ML-r2SCAN+rVV10 predicts that CuAu(101) on a C(0001) (graphite structure) substrate (remark: this method failed a lab check) has a work of separation of 0.47 J m⁻². ML-r2SCAN+rVV10 gives Cu(111) on Sr-ended SrHfO3(010) (orthorhombic perovskite structure) (remark: this method failed a lab check) a work of separation of 0.93 J m⁻².